Machine-learning estimates, not calculations

Compound	Space group	Case	Functional	Remark	Result
wurtzite zinc monoxide	-	magnesium-hafnium pair (MgZn–HfZn)	surrogate HSE06	-	association energy (Fermi level in the middle of the gap, energy released on pairing) 0.02 eV
zircon-type ZrSiO4	-	indium-indium pair (InSi–InSi)	surrogate HSE06	-	association energy (In_Si′ + In_Si′ -> (In_Si–In_Si)′′, energy released on pairing) -0.35 eV
β-trisilicon tetranitride	-	vacancy-lithium pair (VN–LiSi)	ML-predicted HSE06	-	association energy (neutral defects, energy released on pairing) 5.32 eV
tetragonal tin(II) oxide	-	interstitial iron diffusion, q=+3	ML-estimated r2SCAN	-	migration barrier 0.67 eV
hexagonal lanthanum sesquioxide	-	interstitial bromine diffusion, q=-1	estimated HSE06	-	migration barrier 0.83 eV
ferroelectric orthorhombic hafnium(IV) oxide	-	tantalum-boron pair (TaHf–BHf)	ML-estimated HSE06	-	association energy (B_Hf′ + Ta_Hf′ -> (B_Hf–Ta_Hf)′′, energy released on pairing) 0.37 eV
4H-SiC	P63mc	Bi on Si's site next to interstitial N	ML-HSE06	-	association energy (Bi_Si• + N_i× -> (Bi_Si–N_i)•, energy released on pairing) -0.09 eV
zinc blende gallium monophosphide	-	phosphorus-vacancy-assisted migration of phosphorus-site selenium, q=-2	surrogate r2SCAN	-	migration barrier 3.05 eV
diamond cubic elemental silicon	-	tin-palladium pair (SnSi–PdSi)	estimated HSE06	-	association energy (Pd_Si•• + Sn_Si× -> (Pd_Si–Sn_Si)••, energy released on pairing) 0.24 eV
tetragonal zirconium(IV) oxide	-	zirconium-vacancy-assisted migration of zirconium-site tantalum, q=-3	ML-r2SCAN	-	migration barrier 3.42 eV
rhombohedral perovskite lanthanum aluminium oxide	-	chlorine-fluorine pair (Cl_i–F_O)	surrogate HSE06	shallow levels aren't counted	ε(+2/+3) − E_v 0.2 eV
wurtzite AlN	P63mc	Li on Al's site next to Se on N's site	ML-estimated HSE06	shallow levels aren't counted	ε(+2/+4) − E_v 0.63 eV
beta-gallium sesquioxide	C2/m	sodium-beryllium pair (Na_i–Be_Ga)	ML-HSE06	shallow levels aren't counted	ε(0/+1) − E_v 0.61 eV
C-type scandium sesquioxide	-	nitrogen-fluorine pair (NO–FO)	ML-estimated HSE06	shallow levels aren't counted	ε(+2/+3) − E_v 1.59 eV
bixbyite diindium trioxide	-	interstitial selenium diffusion, q=-2	ML-estimated HSE06	-	migration barrier 1.9 eV
corundum (aluminum(III) oxide)	-	sodium-tin pair (Na_i–Sn_Al)	ML-estimated HSE06	shallow levels aren't counted	ε(0/+2) − E_v 5.22 eV
α-quartz germanium(IV) oxide	-	interstitial sulfur diffusion, q=-2	ML-HSE06	-	migration barrier 0.46 eV
hexagonal gallium mononitride	-	oxygen-silicon pair (O_i–Si_Ga)	ML-HSE06	-	association energy (Si_Ga• + O_i× -> (Si_Ga–O_i)•, energy released on pairing) 0.29 eV
sphalerite zinc telluride	-	sodium-vacancy pair (Na_i–v_Te)	ML-predicted HSE06	-	association energy (v_Te× + Na_i• -> (v_Te–Na_i)•, energy released on pairing) 0.47 eV
ZB gallium monoarsenide	-	titanium-titanium pair (TiGa–TiGa)	surrogate HSE06	-	association energy (Ti_Ga× + Ti_Ga× -> (Ti_Ga–Ti_Ga)×, energy released on pairing) 0.18 eV
zinc blende indium monophosphide	-	interstitial iodine diffusion, q=-1	ML-r2SCAN	-	migration barrier 0.93 eV
monoclinic hafnium zirconate	Pc	hydrogen-magnesium pair (H_i–Mg_Zr), ordered alloy	ML-predicted HSE06	shallow levels aren't counted	ε(+1/+2) − E_v 0.49 eV
monoclinic indium gallium zinc oxide	P2/m	vacancy-oxygen pair (VO–OGa), ordered alloy	ML-estimated HSE06	shallow levels aren't counted	ε(+2/+3) − E_v 1.22 eV
alpha-quartz SiO2	P3221	Cu on Si's site next to P on Si's site	surrogate HSE06	-	association energy (Fermi level in the middle of the gap, energy released on pairing) 2.44 eV
cubic yttrium sesquioxide	Ia-3	indium-silver pair (InY–AgY)	ML-HSE06	-	association energy (Ag_Y′′ + In_Y× -> (Ag_Y–In_Y)′′, energy released on pairing) 0.15 eV
fcc platinum	-	platinum-vacancy-assisted migration of platinum-site tantalum	estimated r2SCAN	-	migration barrier 1.35 eV
cubic boron nitride	-	chlorine-antimony pair (Cl_i–Sb_B)	estimated HSE06	-	association energy (Sb_B× + Cl_i′ -> (Sb_B–Cl_i)′, energy released on pairing) 1.46 eV
anatase titanium(IV) oxide	-	sodium-iron pair (Na_i–Fe_i)	ML-estimated HSE06	shallow levels aren't counted	ε(+3/+4) − E_v 1.5 eV
2H-moly disulfide	-	nitrogen-magnesium pair (NS–MgMo)	ML-predicted HSE06	shallow levels aren't counted	ε(-2/-1) − E_v 0.85 eV
wurtzite beryllium monoxide	P63mc	vacancy-gallium pair (VO–GaBe)	surrogate HSE06	-	association energy (neutral defects, energy released on pairing) 3.51 eV
zinc-blende GaSb	F-43m	Y on Ga's site next to interstitial Mn	ML-estimated HSE06	-	association energy (neutral defects, energy released on pairing) 0.2 eV
2H-WS2	P63/mmc	Y on W's site next to a vacancy of W	ML-estimated HSE06	-	association energy (Y_W′ + v_W× -> (Y_W–v_W)′, energy released on pairing) 1.76 eV